Compound	Symmetry	System	Functional	Remark	Result
Hf2TiN3	P-3m1	-	ML-r²SCAN	-	shear modulus 176 GPa
ErCoP2	No. 63	-	ML-r²SCAN	4f levels left out	estimated electronic band gap 0.00 eV
Rb2NaLiPu2O6	No. 12	-	ML-r²SCAN	-	hole effective mass 13.7 m_e
SrClF	P4/nmm	interstitial H	ML-r2SCAN with HSE06 band edges	further charges may be stable	transition level ε(+/0) measured from the VBM 4.51 eV
BeInAlS4	I-4	at 300 K	ML-r²SCAN	-	lattice thermal conductivity κ_l in the absence of isotopic disorder 11.6 W m⁻¹ K⁻¹
Ge9O17Te	No. 4	-	ML-r²SCAN	-	formation enthalpy -1.62 eV atom⁻¹
LiV4O10(001) surface	No. 6	-	ML-r²SCAN	-	H adsorption energy (r2SCAN) -1.33 eV
Sc3Tl on amorphous SiO2	-	-	ML-r²SCAN	a learned potential made the glass; this method failed a lab check	WF_eff 3.50 eV
ScNi2/InP(110) Schottky contact	-	-	ML-r2SCAN with HSE06 band edges	this method failed a lab check	n-type Schottky barrier height 0.18 eV
Ga12As3Se4S9	No. 20	-	ML-r2SCAN+rVV10	-	incompressibility 43.5 GPa
a-Al0.69Si0.26Ti0.05Ox	-	-	an ML model of a learned potential	-	mass density (ρ) 2.73 g/cm3
hexagonal BeO(0001)A/tetragonal Pd4Se(100) interface	-	-	ML-r2SCAN+rVV10	this method failed a lab check	interfacial work of separation 1.69 J/m²
Th9Ti4Mn3Te17	Cmmm	-	ML-HSE06	-	estimated electronic band gap 0.00 eV
Bi	R-3m	dilute Sn solute	ML-r2SCAN+rVV10	-	solution enthalpy referenced to the pure solute element 0.24 eV
HgSb2F12	P-1	-	ML-HSE06	-	estimated electronic band gap 5.18 eV
two-layer CoSe	-	-	ML-r2SCAN+rVV10	this method failed a lab check	work of adhesion 0.380 J/m²
Ta(110) on MoB2(10−14) (rhombohedral MoB2 structure)	-	-	ML-r2SCAN+rVV10	this method failed a lab check	interfacial work of separation 4.85 J/m²
a-Bi0.72Pb0.16Ga0.12Ox	-	-	ML-r²SCAN	a learned potential made the glass	DC dielectric constant 22.7
GaS	No. 194	P(S) center	ML-r2SCAN+rVV10 with HSE06 band edges	further charges may be stable	transition level ε(+/0) measured from the VBM 0.08 eV
tetragonal TiAl3(101) on top of cubic CsBr(100)	-	-	ML-r2SCAN+rVV10 with HSE06 band edges	this method failed a lab check	n-type Schottky barrier height 1.73 eV
FrKW3O10	P212121	(011) surface, from the bulk band edges	ML-HSE06	-	ionization potential (IP) 7.69 eV
Y4HfZrN6	No. 162	-	ML-r²SCAN	-	incompressibility 202 GPa
Sr2NF	No. 227	C(N) center	ML-DD-RSH-CAM	further charges may be stable	transition level ε(0/-) measured from the VBM 2.70 eV
hexagonal Re(0001) on top of orthorhombic Bi2TeO5(100)	-	-	ML-r2SCAN+rVV10 with HSE06 band edges	this method failed a lab check	n-type Schottky barrier height 1.09 eV